Values estimated by a neural network for materials that may not exist.

compound; space group; system; theory; c-axis lattice thermal conductivity [W/m·K]
WGeS4; P-6m2, no. 187; temperature: 300 K; ML-r2SCAN+rVV10; 1.50
SrMgCl4; P2/c, no. 13; temperature: 300 K; ML-r2SCAN; 1.16
ordered Rb0.75Li0.25Br; Pmmn, no. 59; temperature: 300 K; ML-r2SCAN+rVV10; 0.46
Mg2Ga3CrS8; P-4, no. 81; temperature: 300 K; ML-r2SCAN; 10.7
CaVO3; P4/nmm, no. 129; temperature: 300 K; ML-r2SCAN+U; 3.9
C14H16N8O4Pt; P-1, no. 2; temperature: 300 K; ML-r2SCAN; 1.71
NiMoO4; C2/m, no. 12; temperature: 300 K; ML-r2SCAN+U; 5.5
PbZrF6; P2_1/c, no. 14; temperature: 300 K; ML-r2SCAN; 1.08
TlGa5Te8; I-4m2, no. 119; temperature: 300 K; ML-r2SCAN+rVV10; 0.36
CuSnP2O7; C2/c, no. 15; temperature: 300 K; ML-r2SCAN; 1.48
Sr2MgB6O12; R-3, no. 148; temperature: 300 K; ML-r2SCAN; 2.28
MgCoPtS4; Imma, no. 74; temperature: 300 K; ML-r2SCAN; 10.6
AsNbS2; P6_3/mmc, no. 194; temperature: 300 K; ML-r2SCAN; 4.9
TlGeF7; P2_1, no. 4; temperature: 300 K; ML-r2SCAN; 1.30
BaCdZn2Te4; I-42m, no. 121; temperature: 300 K; ML-r2SCAN+rVV10; 0.91
NaCaCO3(OH); P2_1, no. 4; temperature: 300 K; ML-r2SCAN; 1.61
Sr2ZnHfSe5; Cmc2_1, no. 36; temperature: 300 K; ML-r2SCAN+rVV10; 0.87
Ca6BiIn(BO3)6; P-1, no. 2; temperature: 300 K; ML-r2SCAN+U; 2.09
Sr2SiTe2S2; P2_1/m, no. 11; temperature: 300 K; ML-r2SCAN+rVV10; 0.95
FeOCl; P4/nmm, no. 129; temperature: 300 K; ML-r2SCAN; 1.35
Ba2CaMgIn2F14; C2/c, no. 15; temperature: 300 K; ML-r2SCAN; 1.25
CaMn3O7; R-3; at 300 K; ML-r2SCAN+U; 6.6
CuCrTiO4; C222_1, no. 20; temperature: 300 K; ML-r2SCAN+U; 4.8
Ba2SiSe2S2; P2_1/m, no. 11; temperature: 300 K; ML-r2SCAN+rVV10; 1.47